Mn2SnGeMo2O9 (R-3, #148) by ML-r2SCAN meta-GGA -> μ_0M_s 0.002 T
ordered BaZr0.5Hf0.5 (Amm2, #38) by ML-r2SCAN meta-GGA -> ε″ (interband, 3 eV) 8.9
NiPd4Sn3 (Aea2, #41) by ML-r2SCAN meta-GGA -> fractional change in magnetic moment per fractional change in volume 4.90
CsLiCdTe2 (Cccm, #66) by ML-r2SCAN meta-GGA -> electronic contribution to the polarizability 24.1 Å³ per formula unit
Sc3YS6 (P-1, #2) by ML-r²SCAN+rVV10 and r²SCAN -> highest LO frequency of the IR-active modes 407 1/cm
La5Y2Fe7Cu6Sn (I4/mmm, #139) by ML-r2SCAN meta-GGA -> reflectivity for light of wavelength 633 nm 55.8 %
C8H10F3N3O4 (P1, #1) by ML-r²SCAN+rVV10 -> phonon zero-point energy E_ZP 196 meV atom⁻¹
HfSnWSe6 (P1, #1) by ML-r²SCAN+rVV10 -> ε″ (interband, 0.5 eV) 4.44
Ga12Co3Pd3Rh4AuSe (I4mm) by ML-r2SCAN meta-GGA -> ε″ (interband, 1.5 eV) 21.6
Gd4GeO8 (Pnma, #62), at 300 K by ML-r2SCAN meta-GGA -> heat-capacity-weighted mean anharmonic linewidth relative to frequency (%) 2.60
P4mm BaTiO3(100) on P42/mnm ZnSb2O6(101) by ML-r²SCAN+rVV10 -> interface dipole Δ -0.81 eV
SrOsTeO6 (P312, #149) by ML-r²SCAN shifted to the HSE06 gap -> double refraction for 589 nm light 0.75
TaRh (Pm-3m) by ML-r2SCAN meta-GGA -> ε″ (interband, 0.75 eV) 35.8
Rb3Rh2Sb3 (Cmcm) by ML-r2SCAN meta-GGA -> ε″ (interband, 5 eV) 4.67
Sn4ScSe5 (I4/mmm) by ML-r2SCAN meta-GGA -> bulk modulus 55 GPa
Si3Pd12Ir (P4/mmm, #123) by ML-r2SCAN meta-GGA -> volume per atom 14.3 A^3/atom